{"compound": "monoclinic copper molybdenum oxide Cu₂MoO₆", "space_group": "C2/m, #12", "method": "ML-r²SCAN", "hole mass [m_e]": 2.38}
{"compound": "orthorhombic Ca₂Sb₂Se₅", "space_group": "Ima2, #46", "method": "ML-r²SCAN+rVV10", "hole mass [m_e]": 0.193}
{"compound": "triclinic C₁₂H₈ClN₃OS", "space_group": "P1̄, #2", "method": "ML-r²SCAN+rVV10", "hole mass [m_e]": 7.8}
{"compound": "CaSc2F8", "space_group": "I-42m", "method": "ML-r²SCAN", "hole mass [m_e]": 7.2}
{"compound": "cubic BaB₂O₄", "space_group": "Fd3̄m, #227", "method": "ML-r²SCAN", "hole mass [m_e]": 2.55}
{"compound": "Rb4Sr5Li6Ca5Br30", "space_group": "I4/m", "method": "ML-r²SCAN+rVV10", "hole mass [m_e]": 5.7}
{"compound": "trigonal ordered Cs₀.₄K₀.₆YC₂N₄", "space_group": "P3̄, #147", "method": "ML-r²SCAN", "hole mass [m_e]": 4.6}
{"compound": "tetragonal rubidium zinc iodide Rb₂ZnI₅", "space_group": "I4mm, #107", "method": "ML-r²SCAN+U+rVV10", "hole mass [m_e]": 1.18}
{"compound": "Mn3Ga2O8", "space_group": "C2/m", "method": "ML-r²SCAN+U", "hole mass [m_e]": 3.5}
{"compound": "hexagonal Li₁₀N₃At", "space_group": "P6̄m2, #187", "method": "ML-r²SCAN", "hole mass [m_e]": 2.26}
{"compound": "tetragonal rubidium potassium zinc oxide Rb₂K₄Zn₂O₅", "space_group": "P4₂/mnm, #136", "method": "ML-r²SCAN+rVV10", "hole mass [m_e]": 15.3}
{"compound": "AlOF", "space_group": "Cmcm", "method": "ML-r²SCAN", "hole mass [m_e]": 1.45}
{"compound": "TlScGeS4", "space_group": "P21", "method": "ML-r²SCAN", "hole mass [m_e]": 1.05}
{"compound": "triclinic lithium indium nickel oxide Li₄In₂Ni₆O₁₅", "space_group": "P1, #1", "method": "ML-r²SCAN+U", "hole mass [m_e]": 5.4}
{"compound": "Pm2GeO5", "space_group": "P21/c", "method": "ML-r²SCAN", "hole mass [m_e]": 4.4}
{"compound": "Fr3Cs2H5", "space_group": "C2/c", "method": "ML-r²SCAN+rVV10, without spin-orbit coupling, averaged at 300 K, over all directions", "mean hole mass [mₑ]": 0.97}
{"compound": "orthorhombic magnesium strontium zinc arsenide MgSrZnAs₂", "space_group": "Cmc2₁, #36", "method": "ML-r²SCAN+rVV10", "hole mass [m_e]": 0.47}
{"compound": "rhombohedral lanthanum copper telluride LaCuTe₂", "space_group": "R3̄m, #166", "method": "ML-r²SCAN", "hole mass [m_e]": 0.68}
{"compound": "NbTcS4", "space_group": "Pm", "system": "carriers: holes", "method": "ML-HSE06 with spin-orbit coupling where it matters, averaged at 300 K, over all directions", "mean hole mass in HSE06 [mₑ]": 0.85}
{"compound": "triclinic Sr₂₁Nd₂Bi₃P₆F₂₁", "space_group": "P1̄, #2", "method": "ML-r²SCAN", "hole mass [m_e]": 1.34}
{"compound": "CaUFeO6", "space_group": "P-31c", "method": "ML-r²SCAN+U", "hole mass [m_e]": 5.8}
{"compound": "tetragonal FrCsRbCa₂Cl₇", "space_group": "P4mm, #99", "method": "ML-r²SCAN+rVV10", "hole mass [m_e]": 4.2}
{"compound": "orthorhombic silver niobium oxide AgNbO₃", "space_group": "Cmcm, #63", "method": "ML-r²SCAN", "hole mass [m_e]": 2.12}
{"compound": "Tl3HoO3", "space_group": "P213", "method": "ML-r²SCAN", "hole mass [m_e]": 1.62}
{"compound": "CdSe", "space_group": "Pmmn", "method": "ML-r²SCAN+rVV10", "hole mass [m_e]": 0.70}
{"compound": "triclinic lead bismuth tantalum oxide PbBiTaO₅", "space_group": "P1̄, #2", "method": "ML-r²SCAN", "hole mass [m_e]": 1.96}
{"compound": "tetragonal tin manganese oxide SnMn₂O₄", "space_group": "I4₁/a, #88", "method": "ML-r²SCAN+U", "hole mass [m_e]": 4.9}
{"compound": "hexagonal LiY₃SiSe₇", "space_group": "P6₃, #173", "method": "ML-r²SCAN", "hole mass [m_e]": 1.07}
{"compound": "Rb2PbHgF6", "space_group": "Fm-3m", "method": "ML-r²SCAN", "hole mass [m_e]": 0.78}
{"compound": "SrCa2MoO6", "space_group": "P21/c", "method": "ML-r²SCAN", "hole mass [m_e]": 6.4}
{"compound": "monoclinic BaSiPS₆", "space_group": "P2₁/c, #14", "method": "ML-r²SCAN+rVV10", "hole mass [m_e]": 3.4}
{"compound": "Y2Sc2Te3Se2S2", "space_group": "P-1", "method": "ML-r²SCAN+rVV10", "hole mass [m_e]": 0.54}